Estimated by a model fitted to DFT

crystal  system  method  remark  0/-1 thermodynamic level below the CBM [eV]
4H-SiC  Ge on Si's site next to In on Si's site  ML-estimated HSE06  shallow levels aren't counted  2.76